A fitted model's guesses for possibly hypothetical materials (not first-principles results).

Task: estimate the ML-DFT (r2SCAN) result for Ba₃CdNi₃Mo (No. 186).
Answer: volumetric mass density 6.0 g/cm3

Task: estimate the ML-DFT (r2SCAN) result for Sr3Sb4Te3O18 (I41/a).
Answer: volumetric mass density 5.6 g/cm3

Task: estimate the ML-r²SCAN+rVV10 result for I₂Ni (No. 186).
Answer: volumetric mass density 5.9 g/cm3

Task: estimate the ML-r²SCAN+rVV10 result for La₂CaGe₂S₈ (No. 9).
Answer: volumetric mass density 3.8 g/cm3

Task: estimate the ML-rev-vdW-DF2 result for Ac2TeS2 (R-3m).
Answer: volumetric mass density 6.4 g/cm3

Task: estimate the ML-DFT (r2SCAN) result for Li₄Nb₈Zn₃P₃C₆ (No. 8).
Answer: volumetric mass density 6.0 g/cm3

Q: What does ML-DFT (r2SCAN) give for TbHoTe₃ (No. 14)?
A: The volumetric mass density is 7.3 g/cm3.

Q: What does ML-DFT (r2SCAN) give for Ca₂YAl₄Si₄ (No. 71)?
A: The volumetric mass density is 2.9 g/cm3.